Machine-learning estimates, not calculations

4H-CdBr2 (0001) [4H polytype]/cubic ZnSe (110) junction
functional: ML-r2SCAN+rVV10
interfacial work of separation: 0.2 J/m2

R-3m NaHF2(11-20) on Pm-3m CsBr(110)
functional: ML-r2SCAN+rVV10
interfacial work of separation: 0.4 J/m2

monoclinic MoO2 (010)/trigonal Ge2As2Te5 (0001) junction
functional: ML-r2SCAN+rVV10
remark: this method failed a lab check: work of separation
interfacial work of separation: 0.3 J/m2

fcc Al (111)/cubic Si (100) junction
functional: ML-r2SCAN+rVV10
remark: this method failed a lab check: work of separation
interfacial work of separation: 1.8 J/m2

Fm-3m Ag(111) on P63/mmc NbSe2(0001)
functional: ML-r2SCAN+rVV10
interfacial work of separation: 1.2 J/m2

CsCl-type PrCd (100)/cubic BaZrO3 (100) junction
functional: ML-r2SCAN+rVV10
remark: this method failed a lab check: work of separation
interfacial work of separation: 1.7 J/m2

orthorhombic CaAg (111)/rhombohedral MgCN2 (01-12) junction
functional: ML-r2SCAN+rVV10
remark: this method failed a lab check: work of separation
interfacial work of separation: 0.6 J/m2

orthorhombic ScSi (010)/cubic PdCu3 (110) junction
functional: ML-r2SCAN+rVV10
interfacial work of separation: 3.6 J/m2